{"formula": "BaSb5", "sg": "No. 11", "xc": "ML-r²SCAN", "transverse sound speed [km/s]": 1.62}
{"formula": "CuNi3Ta", "sg": "No. 15", "xc": "ML-r²SCAN", "reflectance (dip in reflectance) [%]": 53.1}
{"formula": "RuPdAs6", "sg": "C2/m", "xc": "ML-r²SCAN", "states at Fermi level [per eV per atom]": 0.0146}
{"formula": "La2AuZn", "sg": "P4/mmm", "xc": "ML-r²SCAN", "cohesive energy [eV/atom]": 3.78}
{"formula": "BaLa4Al4TiO15", "sg": "Pmma", "xc": "ML-r²SCAN", "distance to the next valence band [eV]": 0.001}
{"formula": "wurtzite-stannite CdCu2Se4Si", "xc": "ML-r²SCAN", "electron Frohlich coupling": 0.228}
{"formula": "Ba3Ge16V4", "sg": "No. 139", "xc": "ML-r²SCAN", "least unscreened plasma energy over polarisations [eV]": 1.27}
{"formula": "Al4Zr3", "sg": "No. 139", "xc": "ML-r²SCAN", "elastic constant (C33) [GPa]": 190}
{"formula": "MgSc6Zr5", "sg": "No. 71", "xc": "ML-r²SCAN", "density [g/cm³]": 4.42}
{"formula": "Ca3NbO32V12", "sg": "No. 12", "xc": "ML-HSE06", "largest atomic moment [μB]": 0.79}
{"formula": "LaPdZn3", "sg": "No. 107", "xc": "ML-r²SCAN", "interband ε2 (5 eV)": 6.10}
{"formula": "ClOPu", "sg": "No. 129", "xc": "ML-r2SCAN and PBEsol+U", "strongest infrared line [cm-1]": 321}
{"formula": "Ca2O7Ta2", "sg": "No. 4", "xc": "ML-r²SCAN", "highest longitudinal phonon frequency at gamma [cm-1]": 901}
{"formula": "CuMg8Ti4", "sg": "No. 87", "xc": "ML-r²SCAN", "reflectance (450 nm) [%]": 60.4}
{"formula": "Lu2Se2S", "sg": "I41md", "xc": "ML-r2SCAN+rVV10 and r2SCAN", "electron Frohlich coupling": 1.29}
{"formula": "Be3NiTe5Pt", "sg": "C2", "xc": "ML-r²SCAN", "Young's modulus [GPa]": 71}